README: all listed values are machine-learned estimates of what the stated method would give and should not be cited as calculations or measurements. Some random noise has been added.

Using surrogate r2SCAN+rVV10, we find that the film-substrate work of separation (including relaxation, with the impurity remaining on the surface where it is more stable) for Ca(111)/N-terminated Ta2N(11-21) with an amount of N equivalent to 0.62 ML between film and substrate (remark: this method has passed no lab check, and failed one on pairs that react) is 1.4 J/m2.
Question: For an interstitial W atom at the Si0.7Ge0.3O2/Si(100) interface (remark: an idealized interface; a learned potential made the glass), what is the best-site segregation energy in surrogate r2SCAN? Answer: -1.5 eV.
The surrogate r2SCAN number for the separation energy per unit area (after relaxation, impurity kept on the side that minimizes the energy) of an overlayer of Sb(0001) on Zr-terminated ZrB2(0001) with 1.29 ML of C at the buried interface (remark: not checked against measurements) is about 0.28 J/m2.
The short answer is that the surrogate HSE06 total complex binding energy (summed formation energies of the neutral constituents minus that of the neutral cluster) for a dopant-vacancy complex of composition GeBe3V in Si is 5.0 eV.
Within surrogate r2SCAN, the dopant segregation energy for a substitutional S atom at the boundary between SiGe(100) and a film of C49-TiSi2 (remark: an idealized interface) comes to -3.95 eV.
Q: What is the surrogate HSE06 defect-pair binding energy for a complex of one Mo atom adsorbed on the sheet and the Bi_Se substitutional defect at nearest-neighbour separation in monolayer MoSe2 (remark: all defects neutral)? A: 1.2 eV.
If you need the relaxed work of adhesion for the Sb(0001)/Si-terminated W5Si3(110) boundary decorated with an amount of Cl equivalent to 1.25 ML (remark: not checked against measurements), surrogate r2SCAN gives 0.1 J/m2.
Applied to Cr$_{i}$-C$_{i}$ in germanium (Ge), surrogate HSE06 gives the binding energy E$_b$ for neutral defects (positive if bound) as 2.1 eV.
The impurity-modified work of separation that surrogate r2SCAN+rVV10 assigns to Rh(111) bonded to corundum-type Al2O3(0001) with 2.6e14 atoms/cm² of P in between (remark: this method failed a lab check: a work of adhesion's change between two substrates) is about 1.4 J/m2.
This section concerns interstitial Sc bound to a vacancy with three Sn on neighbouring lattice sites in diamond cubic Si (remark: all defects neutral), whose interstitial trapping energy in surrogate HSE06 is 1.78 eV.
Modelling the Sn(100)-on-Ta-terminated Ta2N(0001) interface carrying H at a coverage of 0.83 ML (remark: not checked against measurements) with surrogate r2SCAN, one finds that the interfacial work of separation (both surfaces relaxed, impurity retained by the one that binds it more strongly) is about 1.7 J/m2.
Note on Bi(0001) in contact with rutile-type SiO2(110) across an interface containing a sheet density of 7.9e14 N atoms per cm² (remark: this method failed a lab check: a work of adhesion's change between two substrates): work of separation after relaxation with surrogate r2SCAN+rVV10 is 0.38 J/m2.
Within the surrogate HSE06 approximation, the binding energy E_b (positive means attraction) for neutral pair from neutral constituents for a pair made of a F dopant on a C site and a Sb dopant on a C site (F_C–Sb_C) in 4H-SiC takes the value 2.3 eV.
In this work, the work of separation for NiAl(110)/NiSi(111) with 6.2 Mn atoms per square nanometre between film and substrate (remark: not checked against measurements) at the surrogate r2SCAN level is 2.9 J/m2.
We report the surrogate HSE06 binding energy (drop in energy from two distant neutral defects to one neutral pair) for a single Mo vacancy and As occupying one Mo site in adjacent positions in the monolayer MoS2 lattice as 1.4 eV.
